Estimates for ideal, clean interfaces

Crystal & Functional & Work of separation per unit area [J m-2] \\
\hline
P-3m1 MgO2H2(0001) on F-43m GaSb(111)A & ML-r²SCAN+rVV10 & 0.28 \\
P21212 Pd7Se4(110) on Pnma Ru4Si3(001) & ML-r²SCAN+rVV10 & 3.1 \\